Estimates, from a fitted model

# ML-estimated band gap [eV]; ML-estimated coefficient of thermal expansion [×10⁻⁶ K⁻¹]
Zn0.6Hg0.4S 1.88, 6.4
LiPSe2 1.55, 23.6
Cd4Ru3RhO12 0.49, 7.8
La4H19Cs19Hg7N4Se19 2.14, 24.5
Zn0.95Mg0.05Ga2Se4 2.46, 9.4
Nd4Ti(SeO)4 0.41, 12.6
Si4(Ta2S6)3 0.97, 11.0
F2 6.13, 44.1